Q: What does ML-r2SCAN+rVV10 give for BaGa2SiS6 (P1)?
A: The elastic constant C11 is 71 GPa.

Task: estimate the ML-r2SCAN result for Al2Pt2Cu (I-43m).
Answer: intensity reflection coefficient at 633 nm 60 %